Estimates, from a fitted model

In addition, the ML-estimated bulk modulus B of DySiAu is 118 GPa.
The ML-estimated thermal conductivity of CaCr2Bi2 is on the order of 4.33 W/(m K).